Machine-learning estimates, not calculations

wurtzite AlN, nearest-neighbour configuration of substitutional Y on the Al site and a single Mn atom replacing Al by ML-HSE06 -> charge-neutral pair binding energy 0.21 eV